Values estimated by a neural network for materials that may not exist (not calculations):

| crystal | symmetry | theory | result |
|---|---|---|---|
| CeBa2OSe | Cmcm | ML-DFT-r2SCAN | interband ε2 (0.75 eV) 16 |
| K2MgSnS4 | I-42m | ML-r2SCAN+rVV10 | electron mass (in the ab plane) 0.6 m_e |
| CaPdTa | Imma | ML-DFT-r2SCAN | interband ε2 (1.5 eV) 25 |
| RbTcO4 | I41/a | ML-r2SCAN shifted to the HSE06 gap | Abbe number 22 |